All values below are estimates from a machine-learned model of what the named method would give, not calculations or measurements. Some random noise has been added.

For the 1NN complex of the As-on-Mo substitution with the B_Mo substitutional defect in monolayer MoSe2, surrogate HSE06 gives the defect binding energy (pair and separate parts all uncharged, positive means bound) as 1.5 eV.
The surrogate HSE06 pair dissociation energy (energy needed to split the neutral pair into isolated neutral defects) for the first-neighbour pair formed by Au occupying one Ti site and the O monovacancy in rutile TiO2 is about 4.2 eV.
Within the surrogate HSE06 approximation, the binding energy (neutral pair relative to its separate neutral parts, positive if bound) for one Zn atom in an interstitial position paired with interstitial Ag at nearest-neighbour distance in Sc2O3 takes the value about -0.55 eV.
Surrogate HSE06 | the In-on-Sn substitution and substitutional Si on the O site in adjacent positions in the SnO lattice | association energy (energy released on pairing, with all species neutral) | 0.3 eV
For ZnS containing a single Si atom replacing S and a single C atom replacing Zn as nearest neighbours, the neutral-pair binding energy (positive when the pair is more stable than its separate neutral parts) expected from surrogate HSE06 is 5.11 eV.
Within the surrogate HSE06 approximation, the defect-pair binding energy for one Te atom in place of a host O atom directly beside substitutional Au on the Si site in HfSiO4 (I41/amd) (remark: all defects neutral) takes the value 4.8 eV.
Surrogate HSE06 binding energy (drop in energy from two distant neutral defects to one neutral pair) for the Mn_W substitutional defect with an extra Li atom between lattice sites as its nearest neighbour in bulk 2H-WSe2: 1.3 eV.
The surrogate HSE06 data give the association energy (energy released on pairing, with all species neutral) for the first-neighbour pair formed by Ti at an interstitial site and the Cr interstitial in α-Al2O3 as 0.4 eV.
Applied to the first-neighbour pair formed by the La-on-B substitution and interstitial Zn in bulk hexagonal BN (remark: all defects neutral), surrogate HSE06 gives the defect-defect binding energy as 3.39 eV.
Property: binding energy (drop in energy from two distant neutral defects to one neutral pair); system: the nearest-neighbour configuration of a single Si atom replacing O and Ge substituting for Al in Al2O3 (C2/m); surrogate HSE06 value: about 3.45 eV.
According to surrogate HSE06, the neutral complex binding energy for the nearest-neighbour configuration of the As_O substitutional defect and the N_i defect in Ga2O3 (C2/m) equals 1.60 eV.
What does surrogate HSE06 give for the neutral-pair binding energy of fluorite CaF2 with the Al_i defect sitting right next to the Ni interstitial? 0.06 eV.
Checked the surrogate HSE06 pair binding energy for the B_i defect directly beside the Zn_i defect in zinc-blende InP (remark: all defects neutral) and got about 1.5 eV.
The table lists the surrogate HSE06 binding energy (energy released when two neutral defects form a neutral pair) for SrTiO3 with an interstitial O atom sitting right next to As substituting for Sr as 2.85 eV.
When the C_P substitutional defect and an interstitial Ni atom in adjacent positions in the InP (F-43m) lattice is treated with surrogate HSE06, the pair dissociation energy (energy needed to split the neutral pair into isolated neutral defects) is 1.0 eV.
Within surrogate HSE06, the neutral-pair binding energy (positive when the pair is more stable than its separate neutral parts) for an interstitial Mo atom and a single C interstitial side by side in zinc-blende CdTe comes to 4.4 eV.
Note on substitutional Ta on the Zr site paired with interstitial Fe at nearest-neighbour distance in ZrSiO4 (I41/amd) (remark: all defects neutral): pair binding energy with surrogate HSE06 is 0.5 eV.
